Estimates, from a fitted model

Columns: ML-estimated Debye temperature [kelvin]; ML-estimated shear modulus μ [gigapascals]; ML-estimated thermal conductivity [W m⁻¹ K⁻¹]
MgNiSn4 253 33 27.9
ZrNd3As5 276 48 6.8
Re2TmSiC 315 90 14.1
BaCaDyRuO6 428 72 2.39
GaNa3As2 255 16 1.67
Ni4BaGe12 322 43 12.1
Pb1.98Bi0.02Pd 152 19 19.0
Fe0.4Mn0.6Pt 306 90 35.1
RhGd6Te2 174 25 2.47
Te0.92Zr0.08Cl4 142 5.5 0.62
BaNiS1.8Se0.2 287 25 1.17
Mo0.97Hf0.03 442 120 122
Li0.88Nb3O0.5N3.5 472 120 13.8
Ir3Cu2Zr6 231 42 5.3
Ca0.31Sr0.69Ni3P 344 57 15.1
SrPH5Li4N2O4 440 22 1.66
IrSrGe2 248 40 9.4
Pd2AsP2 303 47 14.9
BaAsFeO 283 36 3.61
O0.0172Nb0.8428CoSb 371 75 7.0
S4RhCa2 302 26 2.17
Fe1.75Ni0.25As 323 50 2.52
Pt0.98Te0.0004Ni0.0096Fe0.01 239 67 49.8
Cu2NdSi2 417 72 48.4
Cu4GaSc 379 61 7.2
WNbTiZrYb 197 36 14.7
Zn3Be3Si3N8 821 130 11.2
tetragonal Sr2Cr3P2O2 (space group I4/mmm) 368 58 3.68
TaSi2Ir2 265 80 16.3
Ir0.8Ru0.2 425 220 121
Zr12.24Ru5.7P8.16Si3.9 403 90 6.5
Ti6Si5 602 100 10.0